Estimates, from a fitted model

# ML-estimated longitudinal acoustic velocity [km s⁻¹]; ML-estimated enthalpy of formation [eV/atom]; ML-estimated polycrystalline Young's modulus [GPa]; ML-estimated atomic volume [Å³]; ML-estimated Debye characteristic temperature [kelvin]
Ni4Sb11.17Si0.83 = 4.3 -0.17 111 22 260
Fm-3m Mg2Si0.49Sn0.5Bi0.006As0.004 = 5.9 -0.25 89 24 429
Sr0.06Sm0.94 = 2.8 -0.02 42.6 35 156
Y6FeSe2 = 4.4 -0.90 91 25 254
K8Zn17.31Cu0.69Sb28 = 3.4 -0.23 49.6 28 206
AgCdAlS3 = 4.5 -0.85 54 22 242
Gd2Sc = 3.4 -0.11 61 30 205
Li0.4Ag0.6RhO2 = 5.1 -0.97 105 11.5 312
Mg1.92Fe0.08Si0.79Sn0.2Sb0.01 = 6.7 -0.22 101 21 479
Nb0.71Ti0.29FeSb = 5.7 -0.39 213 17.1 376
potassium calcium chloride = 4.4 -2.60 30.7 29 253
Ca0.94Ba0.06Cr2O4 = 7.8 -2.71 250 10.5 635
HoFeGe = 4.6 -0.62 134 18.1 302
Ba0.92Ni4Sb1.33Sn10.67 = 4.0 -0.32 102 22 244
Na10Ca9ZnGa3P13 = 5.4 -0.89 64 23 360
BiCoSeO = 3.7 -0.73 84 17.7 207
OsSeTe = 4.9 -0.31 231 19.5 333
MnHBr = 3.3 -0.73 33.9 18.1 219
Cr2O = 6.9 -1.09 229 10.6 537
MgTiCo2Bi2 = 4.1 -0.22 111 19.2 258
InSnIr = 4.0 -0.31 120 20 234
AgBS2 = 4.9 -0.36 62 16.6 275
Zn0.08Mg1.92Si0.39Sn0.6Bi0.01 = 5.5 -0.25 83 24 388
Ca2Mg(VO4)2 = 6.8 -2.96 119 12.5 503